Ba(110) on LaAlO3(10−14) (rhombohedral perovskite structure) / ML-r2SCAN+rVV10 with HSE06 band edges / Schottky barrier to the conduction band: 0.64 eV